# Predictions of a model fitted to DFT for known or invented materials (not calculations)

GaAs0.6875Sb0.3125/AlAs, (001) orientation, at the in-plane lattice constant of InP | ML-HSE06 with spin–orbit coupling (remark: this method failed a lab check) | hole barrier from GaAs0.6875Sb0.3125 into AlAs 0.77 eV
Sc3BeCrSe7 (P-1) | ML-r²SCAN and PBEsol+U | high-frequency dielectric constant ε_∞ 10.8
Nb4WO13 (P4mm) | ML-r2SCAN meta-GGA | high-frequency dielectric constant ε_∞ 5.03
Pnma Ca2Ge(100) on P63/mmc MoTe2(0001) | ML-r²SCAN+rVV10 with HSE06 band edges | hole barrier from Ca2Ge into MoTe2 1.02 eV
C10H11CaO3 (P21/m) | ML-r²SCAN+rVV10 | bulk modulus B 18.5 GPa
Zn2GeS4 (I-42m) | ML-r²SCAN+rVV10 | directionally averaged lattice thermal conductivity κ_l at room temperature for a monoisotopic composition (Peierls–Boltzmann equation, r2SCAN) 12.9 W/mK
monoclinic Y2MoO6 (100) covered by marcasite-type OsSb2 (010) | ML-r²SCAN+rVV10 with HSE06 band edges | hole barrier from OsSb2 into Y2MoO6 2.02 eV
CaCd(OH)2Cl2 (C2/c) | ML-r²SCAN+rVV10 | modulus of rigidity 15.9 GPa
LaSc3AlB2P (C2/m), neutral vacancy on the scandium sublattice (V(Sc)), in the scandium-rich limit | ML-r2SCAN meta-GGA | formation energy E_f 3.20 eV
NaIn5S8 (C2) | ML-r²SCAN+rVV10 | bulk modulus B 39.5 GPa
Y2Ir2Sn (C2/c) | ML-r2SCAN meta-GGA | intrinsic resistivity at 300 K 98 μΩ-cm
Sr13Bi6O4 (Cm) | ML-r²SCAN and HSE06 | high-frequency dielectric constant ε_∞ 7.64
Sr3(ScO3)2 (R-3c) | ML-r²SCAN0 | E_form -3.42 eV atom⁻¹
chalcopyrite AgAlTe2 (103) covered by cubic GaP (110) | ML-r²SCAN+rVV10 with HSE06 band edges | hole barrier from GaP into AgAlTe2 -0.12 eV
Eu2Mg3Si3Ag2Pt (I4mm) | ML-r2SCAN meta-GGA | modulus of rigidity 40.8 GPa
cubic Yb (110)/orthorhombic Sr3GeO (010) contact | ML-r²SCAN+rVV10 with HSE06 band edges (remark: this method failed a lab check) | electron Schottky barrier 0.48 eV
(CS2)(S12) (R-3m), (11-23)-oriented surface | ML-r²SCAN+rVV10 | surface energy σ 0.13 J/m²
HfZr3O8 (I-42m), hydrogen interstitial (H(i)) | an ML model of the study of a defect (r²SCAN, against HSE06's band edges) (remark: further charges may be stable) | formation energy of the defect with the Fermi level at mid-gap, under growth conditions that favour it 1.15 eV
Tm2Ni2Sn (P4/mbm) | ML-r2SCAN meta-GGA | E_form -0.62 eV atom⁻¹
SrCdOS (P63mc) | ML-HSE06 hybrid DFT | high-frequency dielectric constant ε_∞ 4.35
YGeS3 (P21/c) | ML-r²SCAN+rVV10 | bulk modulus B 54 GPa
(10-12) Ba3Ga8N12 surface (P-3m1) | ML-r2SCAN meta-GGA | surface energy σ 0.77 J/m²
amorphous SiO2/HfO2 stack with an oxide layer whose cations are 50% samarium and 50% vanadium | ML-r2SCAN meta-GGA (remark: a learned potential made the glass; this method failed a lab check; the HfO2 is largely crystalline) | ΔV_T -0.288 V
HfBeNiB5 (P2) | ML-r²SCAN+rVV10 | modulus of rigidity 158 GPa